Properties predicted by machine learning (not first-principles results)

We ran an ML model of the study of adsorption in HSE06 (starting from r2SCAN's structures) on the (01-11) surface of YbZn2P2 (P-3m1) and found that its E_ads of OH (HSE06) is -0.85 eV.

When a film of Pd2Si on In2AsP(110) is calculated with ML-r2SCAN meta-GGA, the γ_int is 0.81 J/m².

We ran ML-r2SCAN meta-GGA on an AgPtCl2F4(10-1) slab (C2/m, no. 12) and found that its E_vac − EF is 6.96 eV.

When Ba at infinite dilution in Ag is calculated with ML-r2SCAN meta-GGA, the solution enthalpy referenced to the pure solute element is 1.05 eV.

We ran ML-r2SCAN+D3 on amorphous As28Te72 (remark: a learned potential made the glass) and found that its predicted band gap Eg excluding band-tail states is 0.92 eV.

We ran ML-DFT (PBEsol) on a neutral Ba vacancy in Ba3Pt8Ge (R3m) (Ba-rich) and found that its defect formation energy is 2.25 eV.

We ran ML-HSE06 hybrid DFT on PbNb2O6 (P-421m, no. 113) and found that its predicted band-gap energy is 3.62 eV.

When an iron dopant on an aluminum site in CaAl2Te4 (P4/nbm, no. 125) is calculated with ML-r2SCAN+rVV10 with HSE06 band edges (remark: further charges may be stable), the ε(0/-1) − Ev is 1.05 eV.

When amorphous Nb32H36Al32 at 1.984 g/cm³ is calculated with ML-r2SCAN+rVV10 (remark: a learned potential made the glass), the elastic modulus is 125 GPa.

When a TiNb2AlGe13(111) slab (P2, no. 3) is calculated with ML-r2SCAN meta-GGA, the surface energy is 1.02 J/m².

We ran ML-r2SCAN+rVV10 on C11H17SrCl2N3 (P-1, no. 2) and found that its E_f is -0.32 eV per atom.

When a film of Ti2Pd3 on GaN(0001) is calculated with ML-r2SCAN with HSE06 band edges (remark: this method failed a lab check), the Schottky barrier Φn is 0.58 eV.

When a Pd7In(111) slab (Fm-3m, no. 225) is calculated with ML-r2SCAN meta-GGA, the surface energy is 1.40 J/m².

When the (001) surface of YbIrZnGa (Pnma) is calculated with ML-RPBE, the DFT-RPBE adsorption energy E_ads of H is -0.31 eV.

When Rb2BaV2O7 (R-3m, no. 166) is calculated with ML-r2SCAN meta-GGA, the predicted band-gap energy is 4.03 eV.

We ran ML-r2SCAN meta-GGA on MgInAlO4 (P4122, no. 91) and found that its average electron effective mass is 0.34 m_e.